Estimates, from a fitted model

Table. ML-estimated ΔH_f [eV/atom].
Si2HfRu (No. 221) | -0.79
V0.92P0.08O2 | -2.50
Fe2NIn | -0.08
Cr2Rb3P2Cl19 | -1.36
Cs2PtBr4Cl2 | -1.31
HgAsO3 | -1.10
SrCe0.92Y0.08O2.975 (No. 62) | -3.54
AgTlHAsO3 (No. 5) | -0.93
AlF2 | -3.18
NNi2 | 0.06
Immm IrI2O | -0.40
GdO2 | -3.28
RuPd | 0.07
Ag0.93Au0.07 | -0.01
PbMnO2 | -1.56
AlZn | -0.06
In14Ca11Se32 (No. 5) | -1.24
CoAlTe3 | -0.39
R-3m F5Ga2 | -2.80
RbYb2B12C3 | -0.41
HoNaRb2Cl6 | -2.45
Mo2Bi2O7 | -1.71
PtSr3BaO6 | -2.52
Hg2MgYb2 | -0.50